Properties predicted by machine learning for materials that may not exist (not simulated directly).

According to ML-r2SCAN meta-GGA, Co5Cu2Au5 (C2/m) has an interband imaginary permittivity ε″ at 1 eV of 39.2. According to ML-r2SCAN meta-GGA, Zr3Co5 (#123) has an interband imaginary permittivity ε″ at 1 eV of 30.1. According to ML-r2SCAN meta-GGA, CaAgPd5Sb2 (#123) has an interband imaginary permittivity ε″ at 1 eV of 28.9. According to ML-r2SCAN+rVV10, Ca5LaS6 (#12) has an interband imaginary permittivity ε″ at 1 eV of 0.244.